Estimates, from a fitted model

For each compound: ML-estimated microhardness [GPa]; ML-estimated volume per atom V₀ [Å³]; ML-estimated shear modulus [gigapascals]; ML-estimated formation enthalpy per atom [eV/atom]
CaTb 0.53 36.8 13.7 -0.02
Rb0.96Na0.04DyCdTe3 1.23 35.2 12.6 -1.2
Cr₀.₉₀₄P₀.₄Ta₃.₆S₈ 6.3 18.05 54 -1.2
HfPt₂ 4.13 16.83 72 -1.1
Mn₃N₁.₈₅S₀.₁ 8.9 10.57 87 -0.44
Cs₀.₉Li₀.₁B₁₂ 31.4 9.49 134 -0.11
Er₃Co₁₁Si₇ 11.4 13.20 103 -0.65
Cs₂Sn(PS₃)₂ 0.93 29.2 8.2 -0.8